These calculated values have been blurred a little, so none is exact

According to approximate HSE, a C monovacancy adjacent to a N-on-C substitution in 4H-carborundum has a binding energy (positive if they attract) (N_C(+1) + v_C(+1) → N_C–v_C(+2)) of -0.56 eV.
At the approximate HSE level, a Sn-on-Hf substitution adjacent to a Ba-on-Hf substitution in monoclinic hafnium dioxide (space group No. 14) shows a transition level above valence band (-1/-2) of 1.63 eV.